The ML-estimated m_e* characteristic of Ba4NbAlO8 is 0.69 m₀.